In2SbP [I-42d]
functional: ML-r²SCAN
estimated band gap: 0.47 eV

VFeLi12 [Amm2]
functional: ML-r²SCAN
bulk modulus: 19.1 GPa

amorphous Zr51Ni28Hf21 oxide
functional: ML-r²SCAN
remark: a learned potential made the glass
static dielectric constant: 21.0

(110) Al$_2$PO$_4$ surface [P4$_1$22, No. 91]
functional: ML-r²SCAN+U
surface energy: 0.71 J/m²